Estimates from a network trained on simulations for real and hypothetical materials (not first-principles results):

ML-r2SCAN+rVV10 predicts that monolayer Bi2Te3 supported on Tl(10-10) has an unrelaxed work of separation W_sep of 0.45 J m⁻². ML-HSE06 on a learned potential's paths predicts that Mg migration by the interstitial mechanism in Mg4Sb2O (space group I4/mmm) (charge: 2, path: the easiest) has an activation energy for migration of 0.60 eV. ML-r²SCAN gives RbTlZrTe2Se (space group P21/c) a B0 of 15.9 GPa. ML-r2SCAN+rVV10 with HSE06 band edges gives P63/mmc Ru(0001) on R-3m La2GeI2(0001) (remark: this method failed a lab check) an n-type barrier height of -0.10 eV. ML-r2SCAN with HSE06's shift predicts that amorphous (HfO2)0.585(SiO2)0.351(B2O3)0.064 (remark: a learned potential made the glass; this method failed a lab check) has an estimated Tauc gap of 5.86 eV. ML-r2SCAN0 predicts that KCaTi2AlSnO8 (space group P1) has a high-frequency dielectric constant of 3.75. ML-r²SCAN predicts that Ba2Gd8Sb2O17 (space group Imma) has a static k value of 24.8. ML-r²SCAN predicts that Zn6SnO8 (space group Fm-3m) (at 300 K) has a κ_lat without phonon-isotope scattering of 4.2 W m⁻¹ K⁻¹. an ML model of a dielectric-dependent hybrid + SOC gives the BiScO3/K0.5Na0.5Ta0.5Sb0.5O3 heterojunction, coherently strained to (001)-oriented La0.5Bi0.5GaO3 (remark: this method failed a lab check) a band offset CBM(K0.5Na0.5Ta0.5Sb0.5O3) − CBM(BiScO3) of 0.52 eV. ML-r2SCAN+rVV10 with HSE06 band edges predicts that monolayer MoS2 supported on TiC(100) (remark: this method failed a lab check) has an n-type barrier height of 0.49 eV. ML-r2SCAN+rVV10 predicts that triclinic FeTeH8C10N4O (space group P-1, #2) has a formation energy per atom of 0.03 eV/atom. ML-r²SCAN gives orthorhombic Ca4PtSn3 (space group Pmm2, #25) an estimated Eg of 0.00 eV. ML-r2SCAN+rVV10 predicts that rhombohedral SnBi2Te4 (space group R-3m, #166) has an estimated Eg of 0.64 eV. ML-r2SCAN+U gives Co10OF19 (space group Amm2) an electron effective mass m* of 26.7 m₀. ML-RPBE predicts that the (110) surface of Y8Si8AsP7Ru16 (space group I4mm) has an oxygen adsorption energy calculated with the RPBE functional of -1.21 eV. ML-r²SCAN gives amorphous Te50La27Y23 oxide (remark: a learned potential made the glass) an E_form of -2.41 eV/atom.